Machine-learning estimates, not calculations

Q: What does ML-predicted HSE06 give for the Cd_Ga–Cl_i pair in hexagonal GaN?
A: The binding energy for Cd_Ga× + Cl_i• → (Cd_Ga–Cl_i)• (energy released on pairing) is 0.48 eV.

Task: estimate the ML-HSE06 result for the complex formed by Y incorporated on the C sublattice and a vanadium interstitial defect in 4H-SiC.
Answer: binding energy for Y_C′ + vanadium_i• → (Y_C–vanadium_i)× (energy released on pairing) 1.61 eV

Q: What does ML-HSE06 give for the Cl_i–Ni_i pair in diamond-cubic Ge (space group Fd-3m, No. 227)?
A: The binding energy for neutral pair from neutral constituents (energy released on pairing) is 0.28 eV.

Task: estimate the ML-HSE06 result for the Ge_Si–Cu_i pair in quartz (SiO2) (space group P3221, No. 154).
Answer: binding energy for Ge_Si× + Cu_i• → (Ge_Si–Cu_i)• (energy released on pairing) 0.1 eV

Task: estimate the surrogate HSE06 result for the C_N–Sr_B pair in c-BN.
Answer: binding energy for C_N′ + Sr_B× → (C_N–Sr_B)′ (energy released on pairing) 0.44 eV

Q: What does ML-HSE06 give for the Sn_Ga–Y_Ga pair in monoclinic Ga2O3?
A: The binding energy for Sn_Ga• + Y_Ga× → (Sn_Ga–Y_Ga)• (energy released on pairing) is -0.03 eV.

Q: What does surrogate HSE06 give for S on O's site next to Si on Y's site in cubic Y2O3 (space group Ia-3)?
A: The binding energy for S_O× + Si_Y• → (S_O–Si_Y)• (energy released on pairing) is 1.37 eV.

Task: estimate the surrogate HSE06 result for N on O's site next to P on O's site in monoclinic HfO2 (space group P21/c).
Answer: binding energy for Fermi energy at mid-gap (energy released on pairing) 0.83 eV

Task: estimate the estimated HSE06 result for the Ag_Si–Pt_Si pair in Si-I.
Answer: binding energy for neutral pair from neutral constituents (energy released on pairing) 1.54 eV

Q: What does ML-HSE06 give for Mg on Zr's site next to Se on O's site in monoclinic ZrO2 (space group P21/c)?
A: The binding energy for Mg_Zr× + Se_O•••• → (Mg_Zr–Se_O)•••• (energy released on pairing) is 2.65 eV.

Q: What does ML-estimated HSE06 give for the Ti_La–V_O pair in A-La2O3?
A: The binding energy for neutral pair from neutral constituents (energy released on pairing) is 0.22 eV.

Q: What does estimated HSE06 give for the Y_In–Mn_i pair in bixbyite In2O3?
A: The binding energy for Y_In× + Mn_i• → (Y_In–Mn_i)• (energy released on pairing) is 0.13 eV.